| Crystal | Symmetry | Method | Remark | Result |
|---|---|---|---|---|
| monoclinic Br1 Cl6 Gd1 Na1 Tl4 | P2/c, no. 13 | ML-r2SCAN+rVV10 | - | E_form -1.6 eV/atom |
| HfTe3 (001) on top of CuInSe2 (110) | - | ML-r2SCAN+rVV10 with HSE06 band edges | this method failed a lab check | n-type SBH 0.3 eV |
| a-Ni–B (55 at.% Ni and 45 at.% B) | - | ML-r2SCAN | a learned potential made the glass | density ρ 7.3 g/cc |
| TiRh3/Cd2SeTe (110) metal-semiconductor junction | - | ML-r2SCAN | - | γ_int 0.8 J/m2 |
| monoclinic Bi2 Ga6 Ge6 Se9(110) | Cm, no. 8 | ML-r2SCAN+rVV10 | - | ionization potential (IP) 5.1 eV |
| amorphous tin zirconium aluminum oxide (Zr/(Sn+Zr+Al) = 0.27, Al/(Sn+Zr+Al) = 0.19) | - | ML-r2SCAN with HSE06's shift | a learned potential made the glass; this method failed a lab check | predicted Eg (Tauc) 3.5 eV |
| orthorhombic C10H10Cl4N6Zn | Cmc21, no. 36 | ML-r2SCAN+rVV10 | - | hole effective mass mp* 7 m0 |
| tetragonal Nb9 Pb1 Se9 Sn2 | I4mm, no. 107 | ML-r2SCAN | - | ħω_p 2.2 eV |
| trigonal Al2 Fe3 Mn1 O11 Si1 | P-3, no. 147 | ML-HSE06, on the structure from r2SCAN+U | - | ion-clamped dielectric constant 4.2 |
| trigonal Hf1 S6 Sn2(0001) | P-31m, no. 162 | ML-r2SCAN | - | ionization potential (IP) 7.0 eV |
| Pd3Cu–HfO2 interface | - | ML-r2SCAN | a learned potential made the glass; this method failed a lab check | EWF 4.8 eV |
| orthorhombic Al2 Ir1 Pt1 Sn2 Y3 | Amm2, no. 38 | ML-r2SCAN | - | E_form -1.0 eV/atom |